Properties predicted by machine learning for real and hypothetical materials.

ML-r2SCAN+rVV10 shifted to the HSE06 gap predicts that tetragonal Ca₂InAsTe₄ (I4̄, tetragonal) has an ordinary-ray index of refraction at a wavelength of 589 nm of 3.90.